# Output of a DFT surrogate for possibly hypothetical materials (not simulated directly)

ML-r2SCAN meta-GGA predicts that the Ti2CaO5(121) surface (Pmmn) has an ionization potential of 6.67 eV. ML-r2SCAN meta-GGA gives the (116) surface of Na2BeSiC2 (I-42d) an ionization potential of 2.65 eV. ML-r2SCAN+rVV10 predicts that the AgLi3I3Br2ClF6(100) surface (Fdd2) has an ionization potential of 6.23 eV. ML-r2SCAN+rVV10 gives the (001) surface of CaGe2Mo2Au2O12 (Pnma) an ionization potential of 6.56 eV. ML-r2SCAN+rVV10 predicts that the (001) surface of CsIn5Te8 (P2) has an ionization potential of 3.17 eV. ML-r2SCAN meta-GGA predicts that the (112) surface plane of GdAsO4 (gadolinium arsenate) (Cmcm) has an ionization potential of 7.39 eV. ML-r2SCAN meta-GGA predicts that the Sn2AuLiF6(100) surface (Pa-3) has an ionization potential of 6.44 eV. ML-r2SCAN+rVV10 gives the YbSeCl(001) surface (Pmmn) an ionization potential of 6.53 eV. ML-r2SCAN meta-GGA gives the SnLu2S5(010) surface (Imm2) an ionization potential of 6.85 eV. ML-r2SCAN+rVV10 predicts that the (011) surface of KDyGeS4 (P212121) (remark: 4f levels left out) has an ionization potential of 5.29 eV. ML-r2SCAN meta-GGA predicts that the AlBiS3(11-20) surface (P61) has an ionization potential of 6.02 eV. ML-r2SCAN+rVV10 gives the Ag3Na3P2(0001) surface (R-3m) an ionization potential of 3.17 eV.